Estimates for ideal, clean interfaces

delafossite PtCoO$_2$(0001) on tetragonal pentamolybdenum trisilicide (110) by surrogate r²SCAN+rVV10 → work of separation 6.34 J/m²
Pnma LaInO3(100) on Pnma LaLuO3(100) by surrogate r²SCAN+rVV10 → work of separation 2.75 J/m²
monoclinic cobalt monogermanide (100) on trigonal thulium oxysulfide (0001) by surrogate r²SCAN+rVV10 (remark: this method failed a lab check: work of separation) → work of separation 1.28 J/m²
face-centered cubic platinum(111) on tetragonal Mo$_5$Ge$_3$(100) by surrogate r²SCAN+rVV10 → work of separation 3.63 J/m²
CsCl-type HoRh(110) on hexagonal InGaO$_3$(0001) by surrogate r²SCAN+rVV10 (remark: this method failed a lab check: work of separation) → work of separation 3.1 J/m²
Pnma Pt3Ge2(100) on P-3m1 Co2AlSi2(0001) by surrogate r²SCAN+rVV10 → work of separation 3.44 J/m²
cubic SiGe(110) on monoclinic yttrium disilicate (010) by surrogate r²SCAN+rVV10 → work of separation 0.7 J/m²
cubic ScPt(111) on orthorhombic distrontium germanide (010) by surrogate r²SCAN+rVV10 (remark: this method failed a lab check: work of separation) → work of separation 2.14 J/m²